Estimates for ideal, clean interfaces

Fm-3m Yb(100) on Fd-3m ZnGa2O4(100) was studied in ML-r2SCAN+rVV10 (remark: this method failed a lab check: work of separation), where its interfacial work of separation equals 3.01 J m-2.

Within ML-r2SCAN+rVV10, Cmcm VB(010) on Pm-3m Sc3InN(110) is found to have an interfacial work of separation of 2.49 J m-2.

Within ML-r2SCAN+rVV10, Pm-3m Pd3Sn(111) on Pm-3m CuAu3(111) is found to have an interfacial work of separation of 2.77 J m-2.

hexagonal LaCu<sub>2</sub>(10-10) on a cubic praseodymium dihydride (110) substrate was studied in ML-r2SCAN+rVV10, where its interfacial work of separation equals 1.79 J m-2.

A15 tungsten(110) on a monoclinic tantalum diantimonide (10-1) substrate was studied in ML-r2SCAN+rVV10, where its interfacial work of separation equals 2.52 J m-2.

Within ML-r2SCAN+rVV10, Chevrel-phase Mo<sub>3</sub>Te<sub>4</sub>(10-11) on a cubic Ta<sub>3</sub>Al<sub>2</sub>C(100) substrate is found to have an interfacial work of separation of 2.31 J m-2.

Within ML-r2SCAN+rVV10, Fddd TiSi2(010) on P-3m1 CaCd2Sb2(10-11) (remark: this method failed a lab check: work of separation) is found to have an interfacial work of separation of 1.19 J m-2.

Within ML-r2SCAN+rVV10, In(101) on AlF3(01−12) (rhombohedral trifluoride structure) (remark: this method failed a lab check: a work of adhesion's change between two substrates) is found to have an interfacial work of separation of 0.26 J m-2.